Estimates from a network trained on simulations for real and hypothetical materials:

Task: estimate the ML-r²SCAN result for Cu3AgI4 (11-20) (space group #160).
Answer: γ_surf 0.10 J/m²

Task: estimate the ML-r2SCAN with HSE06's shift result for amorphous Si52La41Ti7 oxide (remark: a learned potential made the glass; this method failed a lab check).
Answer: predicted Tauc band gap 4.89 eV

Task: estimate the ML-r2SCAN+rVV10 result for amorphous Fe55Nb38Si7 oxide (remark: a learned potential made the glass).
Answer: tensile modulus 80 GPa

Q: What does ML-r²SCAN give for TaMnAs8Pt (space group Im-3m)?
A: The plasma frequency ω_p is 3.16 eV.